Output of a DFT surrogate for possibly hypothetical materials (not simulated directly)

When amorphous Ta76Hf24 oxide is calculated with ML-DFT-r2SCAN (remark: a learned potential made the glass), the static dielectric constant is 18.4.
When ScNi2 in contact with β-Ga2O3(100) is calculated with ML-r²SCAN with HSE06 band edges (remark: this method failed a lab check), the electron barrier is 0.09 eV.
When the (132) face of orthorhombic Ta3GaN in Cmcm is calculated with ML-DFT-r2SCAN, the surface energy is 2.17 J/m².
When glassy Si0.65Al0.3Y0.05O0.51N0.87 is calculated with ML-r²SCAN+rVV10 (remark: a learned potential made the glass), the formation energy is -1.84 eV/atom.
We ran ML-r²SCAN+rVV10 on the orthorhombic YSi(010)/cubic ZnSe(110) interface (remark: this method failed a lab check) and found that its work of separation is 1.24 J/m².
We ran ML-DFT-r2SCAN on the (100) face of cubic Y12Pd6Ga in Im-3 and found that its surface energy is 1.18 J/m².
When glassy ZnO-La2O3-WO3 (25 mol% WO3 and 13.6 mol% La2O3, balance ZnO) is calculated with ML-DFT-r2SCAN (remark: a learned potential made the glass), the static dielectric constant is 17.0.
We ran ML-DFT-r2SCAN on rhombohedral distrontium germanide in R-3 (temperature: 300) and found that its mean lattice thermal conductivity with one isotope of each element at 300 K by the Boltzmann equation in r2SCAN is 1.38 W/(m K).
When NbAu2 on AlSb(110) is calculated with ML-DFT-r2SCAN, the interface energy is 0.78 J/m².
When SrAlGa3Te2S4 in Pmn21 is calculated with ML-DFT-r2SCAN, the estimated band gap is 2.01 eV.
We ran ML-DFT-r2SCAN on the Mo host with Na solute at T = 650 K and found that its free energy of segregation to grain boundaries is -1.14 eV.
When rhombohedral LaScS2 in R3m is calculated with ML-DFT-r2SCAN, the shear modulus is 52 GPa.